Estimates from a network trained on simulations for possibly hypothetical materials (not simulated directly):

CsLiMnTe2 [I-4m2], (110) surface / an ML model of the study of adsorption in HSE06+D4 (starting from r2SCAN+rVV10's structures) / adsorption energy of O by HSE06+D4: 1.0 eV
NdMnSb$_2$ (103) surface [P4/nmm, tetragonal] / ML-r2SCAN / adsorption energy of C by r2SCAN: 3.5 eV
V$_9$O$_{10}$ (10$\bar{3}$) surface [P$\bar{1}$, triclinic] / an ML model of the study of adsorption in HSE06 (starting from r2SCAN's structures) / adsorption energy of OH by HSE06: -1.2 eV
CaHfO$_3$ (calcium hafnate) [Pnma, orthorhombic], (111) surface / an ML model of the study of adsorption in HSE06 (starting from r2SCAN's structures) / adsorption energy of CO by HSE06: -0.6 eV
YIn$_3$O$_6$ (110) surface [P1, triclinic] / an ML model of the study of adsorption in HSE06+D4 (starting from r2SCAN's structures) / adsorption energy of H by HSE06+D4: -0.4 eV
HfGe$_2$ (hafnium digermanide) [Fddd, orthorhombic], (011) surface / an ML model of the study of adsorption in HSE06 (starting from r2SCAN's structures) / adsorption energy of CO by HSE06: -1.0 eV
LiAcN [P4/nmm], (210) surface / ML-r2SCAN / adsorption energy of CO by r2SCAN: -1.6 eV
GaAl8 [I4/mmm], (301) surface / ML-RPBE / adsorption energy of H by RPBE: 0.1 eV
IrPdO$_3$ (100) surface [C2/m, monoclinic] / ML-RPBE / adsorption energy of Cl by RPBE: -0.1 eV
ordered Ga$_{1.5}$In$_{0.5}$Te$_3$ (010) surface [Pnnm, orthorhombic] / ML-r2SCAN / adsorption energy of NH3 by r2SCAN: -0.8 eV
SbIrAl$_5$ (112) surface [P4/mmm, tetragonal] / an ML model of the study of adsorption in HSE06 (starting from r2SCAN's structures) / adsorption energy of Cl by HSE06: -1.6 eV
ScPd$_2$Ag (001) surface [P4/mmm, tetragonal] / ML-RPBE / adsorption energy of H by RPBE: -0.1 eV